Approximate values from a learned model for known or invented materials (not simulated directly)

Calculations on a GaSb(110) [F-43m]/BN(100) [F-43m] stack with ML-r²SCAN+rVV10 with HSE06 band edges yield a valence band discontinuity ΔE$_{v}$ (positive if higher in GaSb) of 2.18 eV.
Calculations on amorphous P$_{27}$Pb$_{2.7}$O$_{70.3}$ with ML-r²SCAN+rVV10 (remark: a learned potential made the glass) yield a formation energy E$_{f}$ of -2.16 eV atom⁻¹.